# Neural-network predictions for materials that may not exist

At the ML-r2SCAN+rVV10 level, LiRbPuCl₆ (space group P-31c, No. 163) shows a hole mass (in the ab plane) of 15 m_e. At the ML-r2SCAN+U level, Ni2MnReO6 (space group I4mm) shows a hole mass (in the ab plane) of 4 m_e. At the ML-r2SCAN+rVV10 level, Na₄SrSb₂ (space group R-3m, No. 166) shows a hole mass (in the ab plane) of 1.0 m_e. According to ML-r2SCAN+rVV10, BaAuSbSe₃ (space group P3, No. 143) has a hole mass (in the ab plane) of 0.9 m_e. According to ML-r2SCAN, LaCe₆Se₃N₇ (space group R-3m, No. 166) has a hole mass (in the ab plane) of 1.2 m_e. According to ML-r2SCAN, AuVO₄ (space group I-4, No. 82) has a hole mass (in the ab plane) of 2.8 m_e. According to ML-r2SCAN+rVV10, Rb₄OI₂ (space group I4/mmm, No. 139) has a hole mass (in the ab plane) of 1.2 m_e. At the ML-r2SCAN+U level, ScO2 (space group P42/mnm) shows a hole mass (in the ab plane) of 1.9 m_e. According to ML-r2SCAN, K₂GaF₅ (space group P4/mmm, No. 123) has a hole mass (in the ab plane) of 6 m_e. At the ML-r2SCAN level, CsPb(CO3)F (space group P-6m2) shows a hole mass (in the ab plane) of 1.3 m_e. At the ML-r2SCAN level, AgBiBr4 (space group I41/amd) shows a hole mass (in the ab plane) of 2.3 m_e. At the ML-r2SCAN+rVV10 level, Y₃BiO₆ (space group R-3, No. 148) shows a hole mass (in the ab plane) of 3 m_e. According to ML-r2SCAN, NiGa₂Se₄ (space group P6₃/m, No. 176) has a hole mass (in the ab plane) of 1.8 m_e. At the ML-r2SCAN+U+rVV10 level, SrCoBr4 (space group I41/amd) shows a hole mass (in the ab plane) of 5 m_e. At the ML-r2SCAN+U+rVV10 level, Na₃V₂Cl₉ (space group P6₃/mmc, No. 194) shows a hole mass (in the ab plane) of 7 m_e. According to ML-r2SCAN, Fr₃NaMg₂F₈ (space group P-3m1, No. 164) has a hole mass (in the ab plane) of 14 m_e. At the ML-r2SCAN level, ordered Cs₁.₅Li₀.₅ZnH₄ (space group P-3m1, No. 164) shows a hole mass (in the ab plane) of 2.0 m_e. According to ML-r2SCAN, Ca4Zr3O10 (space group I4/mmm) has a hole mass (in the ab plane) of 2.0 m_e. At the ML-r2SCAN level, CsAsO2N2H4 (space group P43212) shows a hole mass (in the ab plane) of 7 m_e. According to ML-r2SCAN, K3U2O7 (space group I4/mmm) has a hole mass (in the ab plane) of 22 m_e. At the ML-r2SCAN+U+rVV10 level, Ni₃Ir₂S₅(SH)₄ (space group P31m, No. 157) shows a hole mass (in the ab plane) of 1.4 m_e. According to ML-r2SCAN, CsAg₂CuO₂ (space group I4/mmm, No. 139) has a hole mass (in the ab plane) of 1.4 m_e. According to ML-r2SCAN, CaSnO3 (space group R-3) has a hole mass (in the ab plane) of 5 m_e. According to ML-r2SCAN+rVV10, BaCaSe2 (space group P4/nmm) has a hole mass (in the ab plane) of 0.8 m_e.